{"formula": "Pd6In2As", "sg": "P-62m, No. 189", "case": "neutral As vacancy (VAs), As-rich", "xc": "ML-r²SCAN", "defect formation enthalpy ΔH_f [eV]": 2.34}
{"formula": "La3TaO7", "sg": "Pnma, No. 62", "case": "neutral O vacancy (VO), O-rich", "xc": "ML-r²SCAN", "defect formation enthalpy ΔH_f [eV]": 6.36}
{"formula": "HfMn4Pt15", "sg": "P4/mmm, No. 123", "case": "neutral Pt vacancy (VPt), Pt-rich", "xc": "ML-r²SCAN", "defect formation enthalpy ΔH_f [eV]": 1.44}
{"formula": "Ni7SbTe", "sg": "P4mm", "case": "neutral Te vacancy, Te-rich", "xc": "ML-r2SCAN+rVV10", "defect formation enthalpy ΔH_f [eV]": 2.18}
{"formula": "Y2Ag3Sn", "sg": "Fmmm, No. 69", "case": "neutral Sn vacancy (VSn), Sn-rich", "xc": "ML-r²SCAN", "defect formation enthalpy ΔH_f [eV]": 2.53}
{"formula": "MgCd2Te3", "sg": "Cc", "case": "neutral Te vacancy, Te-rich", "xc": "ML-r2SCAN+rVV10", "defect formation enthalpy ΔH_f [eV]": 2.99}
{"formula": "ZnCrTiO6", "sg": "P42nm", "case": "neutral Cr vacancy, Cr-rich", "xc": "ML-r2SCAN+U", "defect formation enthalpy ΔH_f [eV]": 9.15}
{"formula": "Ag3Ga2AlO6", "sg": "I-4, No. 82", "case": "neutral Ag vacancy (VAg), Ag-rich", "xc": "ML-r²SCAN", "defect formation enthalpy ΔH_f [eV]": 0.97}
{"formula": "Mg3ZnTeS3O16", "sg": "R-3c, No. 167", "case": "neutral O vacancy (VO), O-rich", "xc": "ML-r²SCAN", "defect formation enthalpy ΔH_f [eV]": 2.85}
{"formula": "In3SbSe6", "sg": "P21/m, No. 11", "case": "neutral Sb vacancy (VSb), Sb-rich", "xc": "ML-r2SCAN+rVV10", "defect formation enthalpy ΔH_f [eV]": 2.11}
{"formula": "LiBi2VO6", "sg": "R3, No. 146", "case": "neutral O vacancy (Vac_O), O-rich", "xc": "ML-r²SCAN", "defect formation enthalpy ΔH_f [eV]": 3.28}
{"formula": "Ba3Mn2TiO9", "sg": "P63/mmc, No. 194", "case": "neutral O vacancy (VO), O-rich", "xc": "ML-r2SCAN+U", "defect formation enthalpy ΔH_f [eV]": 3.34}
{"formula": "Ge2Ir4O3", "sg": "R-3m", "case": "neutral Ge vacancy, Ge-rich", "xc": "ML-r²SCAN", "defect formation enthalpy ΔH_f [eV]": 2.73}
{"formula": "ZnMgTe2", "sg": "P-4m2, No. 115", "case": "neutral Te vacancy (VTe), Te-rich", "xc": "ML-r²SCAN", "defect formation enthalpy ΔH_f [eV]": 3.64}
{"formula": "Tl2SiO5", "sg": "C2/c, No. 15", "case": "neutral O vacancy (VO), O-rich", "xc": "ML-r²SCAN", "defect formation enthalpy ΔH_f [eV]": 1.63}
{"formula": "Mg6Ir7Zn16", "sg": "Fm-3m, No. 225", "case": "neutral Zn vacancy (VZn), Zn-rich", "xc": "ML-r²SCAN", "defect formation enthalpy ΔH_f [eV]": 0.99}
{"formula": "W2Co3Rh3", "sg": "P-6m2, No. 187", "case": "neutral W vacancy (VW), W-rich", "xc": "ML-r²SCAN", "defect formation enthalpy ΔH_f [eV]": 2.01}
{"formula": "IrZn2Sb", "sg": "P21", "case": "neutral Ir vacancy, Ir-rich", "xc": "ML-r²SCAN", "defect formation enthalpy ΔH_f [eV]": 1.21}
{"formula": "double perovskite Ba2CaOsO6", "case": "neutral O vacancy (VO), O-rich", "xc": "ML-r²SCAN", "defect formation enthalpy ΔH_f [eV]": 3.74}
{"formula": "AuLiInBTe4", "sg": "I-4, No. 82", "case": "neutral Li vacancy (VLi), Li-rich", "xc": "ML-r2SCAN+rVV10", "defect formation enthalpy ΔH_f [eV]": 1.60}
{"formula": "Sr2MgB6O12", "sg": "R-3, No. 148", "case": "neutral Mg vacancy (VMg), Mg-rich", "xc": "ML-r²SCAN", "defect formation enthalpy ΔH_f [eV]": 11.09}
{"formula": "NaAuS", "sg": "Ccce", "case": "neutral Au vacancy, Au-rich", "xc": "ML-r2SCAN+rVV10", "defect formation enthalpy ΔH_f [eV]": 1.27}
{"formula": "CsCr(SO4)2", "sg": "P-3, No. 147", "case": "neutral O vacancy (VO), O-rich", "xc": "ML-r2SCAN+U", "defect formation enthalpy ΔH_f [eV]": 3.09}
{"formula": "ZrNiIn5", "sg": "P4/mmm", "case": "neutral Ni vacancy, Ni-rich", "xc": "ML-r²SCAN", "defect formation enthalpy ΔH_f [eV]": 0.40}